Surrogate-model predictions

Q: What does ML-predicted HSE06 give for a nearest-neighbor pair of a C atom at an interstitial site and a Mg atom occupying an In site in zinc-blende InP?
A: The binding energy (positive if they attract) (between neutral defects) is 1.46 eV.

Q: What does ML-r2SCAN give for the interstitial Ru atom [+3] in In0.5Ga0.5As, with In and Ga in alternate (001) planes (the real alloy is mostly random)?
A: The activation energy for migration is 1.11 eV.

Q: What does ML-HSE06 give for a B_Zr substitution next to interstitial sodium in monoclinic ZrO2 (remark: shallow levels aren't counted)?
A: The -1/-2 thermodynamic level (from VBM) is 4.87 eV.

Task: estimate the ML-estimated r2SCAN result for Si-site Pd with an adjacent Si vacancy in orthorhombic NiSi.
Answer: long-range migration barrier 1.83 eV

Q: What does ML-HSE06 give for a titanium atom occupying a germanium site next to zinc substituting for germanium in diamond-cubic Ge?
A: The binding energy for all-neutral constituents is 0.24 eV.

Task: estimate the ML-HSE06 result for a tantalum atom occupying a gallium site beside beryllium on the gallium site in wurtzite GaN.
Answer: binding energy at E_F = the conduction band's bottom 0.44 eV

Q: What does ML-HSE06 give for interstitial Mn next to interstitial Ni in sinoite (Si2N2O)?
A: The binding energy of the +3 complex is -0.96 eV.

Q: What does estimated HSE06 give for an interstitial Co atom as a nearest neighbour of Ni substituting for Si in zinc-blende SiGe (an ordered alloy) (remark: shallow levels aren't counted)?
A: The ε(0/-1) above the valence band maximum is 0.61 eV.

Task: estimate the ML-predicted HSE06 result for the Cl_As-O_As pair in zinc-blende GaAs.
Answer: binding energy for E_F pinned at the conduction band's bottom 0.67 eV

Q: What does surrogate r2SCAN give for Ni_Ga–V_Ga pair in charge state +4 in Ga2O3 [C2/m] (β-phase)?
A: The hopping barrier for long-range diffusion is 3.04 eV.

Task: estimate the surrogate HSE06 result for a Be_i interstitial beside substitutional Mn on the Sc sublattice in cubic Sc2O3 [Ia-3] (remark: shallow levels aren't counted).
Answer: 0/-2 level, VBM-referenced 5.38 eV

Q: What does ML-estimated HSE06 give for a complex of Sc substituting for Al and substitutional Ti on the Al sublattice in α-Al2O3 (remark: shallow levels aren't counted)?
A: The transition level below conduction band (-1/-2) is 0.14 eV.

Q: What does estimated r2SCAN give for the +2 state of mobile interstitial S in Si3N4 (β-phase)?
A: The migration barrier is 0.79 eV.

Task: estimate the surrogate HSE06 result for Zr on the In sublattice directly beside a single Ni interstitial in bixbyite In2O3 [Ia-3].
Answer: binding energy, neutral complex from neutral partners 0.05 eV

Task: estimate the ML-HSE06 result for a Be_Hf substitution paired with Te on the O site in HfO2 [Pca21] (remark: shallow levels aren't counted).
Answer: E(+2/0) − E_VBM 2.19 eV

Task: estimate the surrogate HSE06 result for the As_C substitutional defect with Li at a site normally held by C as its nearest neighbour in 4H-SiC (remark: shallow levels aren't counted).
Answer: +1/0 level, VBM-referenced 1.07 eV

Q: What does ML-estimated HSE06 give for a complex of platinum substituting for silicon and an extra, interstitial nitrogen atom in diamond cubic Si (remark: shallow levels aren't counted)?
A: The +1/0 transition level relative to the CBM (downward) is 0.8 eV.

Q: What does ML-estimated HSE06 give for Hf occupying one Ti site as a nearest neighbour of the Si_O substitutional defect in tetragonal SrTiO3 [I4/mcm]?
A: The binding energy (positive if they attract) (Fermi level at the host's own trapped hole's level) is 0.13 eV.

Task: estimate the ML-estimated HSE06 result for an interstitial Mn atom and an interstitial Na atom side by side in bulk hexagonal BN.
Answer: binding energy when E_F lies at mid-gap -0.5 eV

Task: estimate the estimated HSE06 result for one Sb atom in place of a host La atom directly beside Cl substituting for O in hexagonal La2O3.
Answer: binding energy (positive if they attract) (between neutral defects) 1.2 eV

Q: What does ML-r2SCAN give for mobile interstitial Ge in charge state +4 in ZrSiO4 [I41/amd] (zircon-type)?
A: The migration barrier is 1.01 eV.

Task: estimate the estimated HSE06 result for niobium substituting for germanium next to a nickel atom at an interstitial site in α-quartz GeO2 (remark: shallow levels aren't counted).
Answer: +3/+2 level, VBM-referenced 1.64 eV

Task: estimate the estimated HSE06 result for Y substituting for Cd in the first coordination shell of Mn at an interstitial site in cubic CdTe (remark: shallow levels aren't counted).
Answer: thermodynamic charge transition level (+2/+1) from the valence band 0.97 eV

Task: estimate the surrogate HSE06 result for the nearest-neighbour pair of interstitial O and a single Mg atom replacing Hf in HfZrO4 [Pc] (an ordered alloy) (remark: shallow levels aren't counted).
Answer: position of the -2/-4 level above the VBM 2.63 eV

Task: estimate the ML-predicted HSE06 result for the Cl_P-Re_Ga pair in zinc-blende GaP [F-43m].
Answer: complex binding energy, Cl_P(+1) + Re_Ga(0) → Cl_P–Re_Ga(+1) 1 eV

Q: What does estimated HSE06 give for beryllium in place of one gallium atom next to a lutetium atom occupying a gallium site in crystalline InGaZnO4, with Ga and Zn ordered in rows (remark: shallow levels aren't counted)?
A: The 0/-1 level below the conduction band minimum is 2.09 eV.

Q: What does estimated HSE06 give for a complex of La at a site normally held by Al and the Ge-on-Al substitution at nearest-neighbour separation in w-AlN (remark: shallow levels aren't counted)?
A: The transition level above valence band (+2/+1) is 0.14 eV.

Q: What does ML-estimated HSE06 give for the Zn monovacancy in the first coordination shell of the Li interstitial in wurtzite ZnO?
A: The binding energy when E_F lies at mid-gap is 2.51 eV.

Task: estimate the ML-predicted r2SCAN result for Ag_i, q = +2 in MgO [Fm-3m] (rock-salt).
Answer: long-range migration barrier 0.96 eV

Task: estimate the ML-HSE06 result for F on O's site next to Fe on Cu's site in cuprite Cu2O (remark: shallow levels aren't counted).
Answer: location of ε(+2/+1) above the valence band edge 0.1 eV

Q: What does ML-HSE06 give for the Cl_O-Te_O complex in bixbyite Y2O3?
A: The pair binding energy (Cl_O(+1) + Te_O(0) → Cl_O–Te_O(+1)) is 0.5 eV.

Q: What does surrogate HSE06 give for a nearest-neighbor pair of substitutional Te on the C sublattice and B substituting for C in diamond (remark: shallow levels aren't counted)?
A: The E(0/-1) − E_VBM is 4.54 eV.